crystal & space group & system & method & remark & result \\
\hline
Sr$_2$Ge$_2$Si & C2/c & - & ML-DFT-r2SCAN & - & ε$_2$^inter(1.5 eV) 14.1 \\
Zr$_6$SbCl$_{14}$ & Pmmn & - & ML-DFT-r2SCAN & - & T$_{Debye}$ 219 K \\
MnIr$_5$ & Cm & - & ML-DFT-r2SCAN & - & ρλ along the worst axis 17.8 ×10⁻¹⁶ Ω m² \\
Sc4C2MgV & C2/m & - & ML-DFT-r2SCAN & - & R(550 nm) 43.6 % \\
ZrPtCuIn & F$\bar{4}$3m & - & ML-DFT-r2SCAN & - & v$_m$ 2.07 km/s \\
Sr$_4$GdFeSb$_2$O$_{12}$ & R3 & at 300 kelvin & ML-DFT-r2SCAN & - & lattice thermal conductivity κ$_L$ 1.94 W/(m·K) \\
Gd2SiMoO8 & I-4 & - & ML-DFT-r2SCAN & - & largest longitudinal open-circuit electric field per unit uniaxial stress 130 mV m/N \\
NaAcBe$_2$H$_8$ & P$\bar{3}$ & - & ML-DFT-r2SCAN & - & hole eff. mass (ab plane) 2.52 mₑ \\
C$_6$H$_{14}$Cl$_2$MnTa$_2$O$_4$ & P2$_1$ & - & ML-r2SCAN+rVV10 shifted to the HSE06 gap & - & birefringence at 589 nm 0.057 \\
Cs$_2$VO(Sb$_2$O$_7$) & Pnma & - & ML-r2SCAN+U & - & m*$_{DOS}$,h 13.1 mₑ \\
Ru$_3$Pt & P4/mmm & - & ML-DFT-r2SCAN & probably metallic, and in good metals electrons carry most of the heat & minimum lattice contribution to the thermal conductivity 1.27 W/(m·K) \\
Rh$_2$Cu & Pnma & - & ML-DFT-r2SCAN & - & localised surface plasmon Q factor (−ε$_1$/ε$_2$) for 633 nm light 0.82 \\